Rough figures, taken from calculations and perturbed at random.

Our approximate HSE06 hybrid DFT estimate of the metastable transition level above valence band (+1/0) for N on O's site next to Nb on Hf's site in monoclinic HfO2 (P21/c) is about 1.09 eV.
Applied to a PdGa₅ contact on AlGaN₂(0001) (remark: this method failed its lab check), approximate r²SCAN with HSE06 band edges gives the hole barrier as 2.45 eV.
With the approximate r²SCAN+rVV10 functional, the work of separation for Cu₂ZnGeTe₄(001) grown on Cu₂CdGeSe₄(001) works out to about 1.20 J/m².
What does approximate HSE06 hybrid DFT give for the metastable transition level below conduction band (+4/+3) of Hf on La's site next to N on O's site in hexagonal La2O3 (P-3m1)? about 3.67 eV.
We report the approximate r²SCAN+rVV10 unrelaxed work of separation for MoSSe monolayer (S side down)/Ta₂Se as 0.9 J/m².
Approximate r²SCAN+rVV10 with HSE06 band edges valence offset (film less substrate) for a SrGeO₃(101̄)/TiO₂(110) [P4₂/mnm] heterostructure: about -1.06 eV.
For a system consisting of the vacancy–Ge complex (V_N–Ge_Si) in β-Si₃N₄ (P6₃/m), the approximate PBE0 binding energy (positive if they attract) (Ge_Si(0) + v_N(+1) → Ge_Si–v_N(+1)) is about 1.09 eV.
Approximate r2SCAN meta-GGA predicts the valence band offset (Si less Si0.75Ge0.25) for the interface of Si on Si0.75Ge0.25(001) (remark: the alloy is an ordered stand-in) to be about 0.03 eV.
Modelling a Σ3(112) grain boundary in W with Si for its tight atom, in a 2-fold cell with approximate r²SCAN (VASP, on a learned potential's structure, mesh ang: 45), one finds that the segregation energy per defect is -0.25 eV.
The transition level above valence band (-1/-2) obtained with approximate PBE0 for the H–vacancy complex (Hᵢ–V_O) in zircon (ZrSiO₄) is 6.2 eV.
The approximate HSE06 hybrid DFT data give the segregation energy (from the interior of Si0.5Ge0.5) for In replacing Ge or Si at the interface between Si₀.₅Ge₀.₅ and the Si(111) substrate (1.95×10¹⁴ per cm²) (remark: the alloy is an ordered stand-in) as 0.1 eV.
The value we adopt for the approximate r²SCAN (VASP, relaxed) segregation energy from the bulk of the In-for-Si substitution at plane 3, site 1 (4-fold coordinated by Si) in a-Ti₀.₅₀Si₀.₅₀-on-Si contact sample 11 is about -0.89 eV.
This section concerns S in place of Ge or Si at the interface of Si on Si0.75Ge0.25(001) (1.66×10¹⁴ per cm²) (remark: the alloy is an ordered stand-in), whose energy relative to the main interface site (in place of Si, in the second atomic layer of Si) in approximate r2SCAN meta-GGA is about 0.02 eV.
Approximate r2SCAN meta-GGA vacancy formation energy for Co migration by the vacancy mechanism in Ru (P63/mmc, hcp, on Ru's site, paired with a vacancy of Ru): 2.59 eV.
Density functional theory with approximate r²SCAN+rVV10 with HSE06 band edges puts the electron barrier from the lower sheet into the upper for Bi2Se3 on SnS (remark: unreliable, as it has next to no gap) at -1.98 eV.
Density functional theory with approximate r2SCAN meta-GGA puts the migration barrier (in all three dimensions) for W-vacancy-assisted migration of W-site Zr in bcc W (Im3̄m) at 1.9 eV.
What does approximate r²SCAN (VASP, unrelaxed) give for the shift of the electron barrier of the Sb_Si defect coordinated to 2 Ge and 2 Si at site 2 in plane 1 of Si₀.₅Ge₀.₅/a-Ti₀.₅₀(Si,Ge)0.50 junction sample 11? about -0.4 eV.
